These calculated values have been blurred a little, so none is exact.

In this work, the energy relative to the main interface site (in place of As, in the first atomic layer of In0.5Al0.5As) for O incorporated on As or P sites at the In0.5Al0.5As/InP(001) heterojunction interface (1.43×10¹⁴ per cm²) at the approximate HSE level is 0.02 eV.
In the case of the Al0.25Ga0.75N/GaN(0001) heterostructure with an interfacial N atom replaced by S (2.85×10¹⁴ per cm²), the energy relative to the main interface site (in place of N, in the first atomic layer of Al0.25Ga0.75N) from approximate r²SCAN is 0.1 eV.
For reference, the approximate r²SCAN segregation energy (from the interior of GaAs) for B incorporated on Ga or In sites at the In0.25Ga0.75As/GaAs(001) heterojunction interface (1.56×10¹⁴ per cm²) is about -0.10 eV.
Approximate r²SCAN+rVV10 with HSE06 band edges electron barrier for the Cu(111)/Ga4GeO8(20-1) interface (remark: this method failed a lab check: a barrier's change between two metals on one substrate): -0.32 eV.
The approximate HSE functional places the binding energy (positive if they attract) (between neutral defects) for Sn on Ga's site next to a vacancy of In in InGaZnO4 (P2/m, an ordered alloy) (remark: Sn_Ga–v_In(0) can rearrange into a lower defect; Sn_Ga–v_In can rearrange into a lower defect; the host may rearrange around v_In(0)) at about 2.23 eV.
The approximate r²SCAN number for the segregation energy (from the interior of GaN) of Sc incorporated on Ga or In sites at the In0.25Ga0.75N/GaN(0001) heterojunction interface (0.95×10¹⁴ per cm²) (remark: a nearly equal site gives another shift) is 0.03 eV.
Next is the In0.375Al0.3125Ga0.3125P–Ga0.3125Al0.6875As heterointerface, coherently strained to (001)-oriented In0.3125Al0.6875P, where approximate HSE06+SOC puts the hole barrier from the first layer into the second at -0.6 eV.
With the approximate HSE functional, the transition level above valence band (+5/+3) for the complex formed by a sulfur dopant on an oxygen site and a tin dopant on a gallium site (S(O)–Sn(Ga)) in monoclinic Ga2O3 (remark: S_O–Sn_Ga(+5) may not be converged) works out to about 0.70 eV.
Modelling I4/mmm BaO2(001) on P-3m1 ZrSe2(0001) with approximate r²SCAN+rVV10 with HSE06 band edges, one finds that the conduction offset (film less substrate) is about 2.85 eV.
Density functional theory with approximate r²SCAN+rVV10 with HSE06 band edges puts the electron barrier for a Pt(001)/BaO-terminated BaSnO3(001) stack at about 0.42 eV.
With exchange and correlation described by approximate HSE, the binding energy (positive if they attract) (between neutral defects) for Mg on Zn's site next to interstitial H in InGaZnO4 (P2/m, an ordered alloy) is about -0.49 eV.
Approximate HSE | Al substituting for Ge or Si at the Ge/Si(001) heterointerface (1.69×10¹⁴ per cm²) | partition energy (inside Ge less inside Si) | -0.68 eV
The approximate r²SCAN data give the migration barrier (in all three dimensions) for V(Ga)-mediated Hf(Ga) diffusion in zinc-blende GaAs (-2 charge state) as 1.49 eV.
For the Si0.5Ge0.5/Si(110) heterostructure with an interfacial Ge or Si atom replaced by Tl (1.19×10¹⁴ per cm²) (remark: the alloy is an ordered stand-in), we find the approximate HSE segregation energy (from the interior of Si) to be about -0.30 eV.
We consider Sb_Si in the film at the a-Ti0.50Si0.50/Si interface (sample 9, site 5, neighbors: 7 Ti, 1 Si), for which the approximate r²SCAN (VASP, relaxed) segregation energy from the bulk is -0.48 eV.
Our approximate HSE estimate of the binding energy (positive if they attract) (As_Si(+1) + v_Si(-1) → As_Si–v_Si(0)) for the complex formed by an arsenic dopant on a silicon site and a silicon-site vacancy (As(Si)–V(Si)) in zinc-blende SiGe (an ordered alloy) (remark: As_Si–v_Si(0) can rearrange into a lower defect) is 0.7 eV.
For the transition level above valence band (+1/0) for the complex formed by a lanthanum dopant on an aluminum site and a zinc dopant on an aluminum site (La(Al)–Zn(Al)) in corundum (Al2O3), the approximate r²SCAN value is about -0.15 eV.
Based on approximate r²SCAN+rVV10, the work of separation for triclinic HfZrO4(001) [baddeleyite (001)] with an YAg(100) overlayer (remark: this method failed a lab check: work of separation) is estimated at about 2.77 J/m².
